According to ML-HSE06+SOC, In0.9375Al0.0625As0.625P0.375/Al0.375Ga0.625As0.4375Sb0.5625 on InP(110) has an estimated band gap of Al0.375Ga0.625As0.4375Sb0.5625 of 1.19 eV.
According to ML-HSE06+SOC, Al0.625Ga0.375Sb/Al0.9375Ga0.0625Sb on ZnTe(001) has an estimated band gap of Al0.9375Ga0.0625Sb of 1.37 eV.
According to ML-HSE06+SOC, In0.6875Ga0.3125As0.75P0.25/In0.875Ga0.125As0.4375P0.5625, (001) orientation, at the in-plane lattice constant of AlP has an estimated band gap of In0.875Ga0.125As0.4375P0.5625 of 0.88 eV.
According to ML-HSE06+SOC, Mg0.1875Zn0.8125O/GaN on GaN(0001) has an estimated band gap of GaN of 3.02 eV.
At the ML-HSE06+SOC level, Al0.25Ga0.75As0.625Sb0.375/AlAs0.5Sb0.5, (001) orientation, at the in-plane lattice constant of InP shows an estimated band gap of AlAs0.5Sb0.5 of 1.55 eV.
At the ML-HSE06+SOC level, In0.125Ga0.875P/Al0.125Ga0.875As0.25P0.75, (001) orientation, at the in-plane lattice constant of GaAs shows an estimated band gap of Al0.125Ga0.875As0.25P0.75 of 1.68 eV.
According to ML-HSE06+SOC, Si0.71875Ge0.28125/Al0.3125Ga0.6875P0.625Sb0.375, (001) orientation, at the in-plane lattice constant of Ge has an estimated band gap of Al0.3125Ga0.6875P0.625Sb0.375 of 1.32 eV.
According to ML-HSE06+SOC, InP/In0.3125Al0.1875Ga0.5N, (0001) orientation, at the in-plane lattice constant of GaN has an estimated band gap of In0.3125Al0.1875Ga0.5N of 2.10 eV.